Machine-learning estimates, not calculations

ML-estimated r2SCAN+rVV10 run on OsB₂(210)–Ga(010) interface (remark: this method has passed no lab check, and failed one on pairs that react) finished: reversible work per unit area to separate the interface into two free surfaces = 2.44 J/m²
ML-estimated r2SCAN+rVV10 run on film of L12 VIr₃(100) on tetragonal MgF₂(110) (remark: this method failed a lab check: work of separation) finished: work per unit area to separate the interface into two free surfaces = 1.13 J/m²
ML-estimated r2SCAN+rVV10 run on film of fcc Al(111) on C15 YNi₂(110) finished: work per unit area to separate the interface into two free surfaces = 3.65 J/m²
ML-estimated r2SCAN+rVV10 run on film of cubic ZrO₂(110) on rhombohedral MgPdF₆(011̄2) finished: work per unit area to separate the interface into two free surfaces = 1.02 J/m²
ML-estimated r2SCAN+rVV10 run on film of body-centered tetragonal In(110) on tetragonal CdSnAs₂(100) (remark: this method failed a lab check: work of separation) finished: work per unit area to separate the interface into two free surfaces = 0.86 J/m²
ML-estimated r2SCAN+rVV10 run on Ima2 Sr2In2O5(100) on Pa-3 PtAs2(100) finished: work per unit area to separate the interface into two free surfaces = 1.87 J/m²
ML-estimated r2SCAN+rVV10 run on film of monoclinic CoGe(100) on cubic Ir(111) finished: work per unit area to separate the interface into two free surfaces = 3.88 J/m²
ML-estimated r2SCAN+rVV10 run on film of cubic Ge(111) on orthorhombic antiperovskite Sr₃SiO(001) finished: work per unit area to separate the interface into two free surfaces = 1.61 J/m²
ML-estimated r2SCAN+rVV10 run on film of spinel MgSc₂S₄(100) on cubic OsSi(100) finished: work per unit area to separate the interface into two free surfaces = 1.47 J/m²
ML-estimated r2SCAN+rVV10 run on film of monoclinic ZnWO₄(010) on tetragonal BaS₃(001) finished: work per unit area to separate the interface into two free surfaces = 0.41 J/m²
ML-estimated r2SCAN+rVV10 run on film of TiSi₂(021) [Cmcm] on hexagonal TaSi₂(101̄1) finished: work per unit area to separate the interface into two free surfaces = 3.03 J/m²
ML-estimated r2SCAN+rVV10 run on film of cubic Co₂MnGa(100) on cubic LaRu₂(111) finished: work per unit area to separate the interface into two free surfaces = 3.38 J/m²